Estimates, from a fitted model

Columns: ML-estimated polycrystalline shear modulus [GPa]; ML-estimated volume per atom [Å³]; ML-estimated Debye temperature Θ_D [K]
Al4V6Au: 80, 14.52, 470
NiAl₂S: 54, 15.54, 450
Ta₀.₀₃Ti₀.₉₇B₁.₉₇: 260, 8.60, 1200
Mn₂.₄₃Fe₀.₄₇Ca₀.₁₂Al₁.₉₈Si₂.₈₅Ge₀.₁₅O₁₂: 100, 9.85, 720
Hf0.97Zr0.03C0.967: 190, 12.79, 570
Mg₁.₈₈Mn₀.₁₂Ge₀.₇₉Sn₀.₂Sb₀.₀₁: 39, 21.3, 390
LiRhF4: 32, 11.07, 390
Nd₁.₈Gd₀.₂HgO₄: 40, 16.09, 280